ZnCrO6P (C2/m, no. 12); ML-r2SCAN+U; lead of parallel spins over the best other order: 0 meV per magnetic atom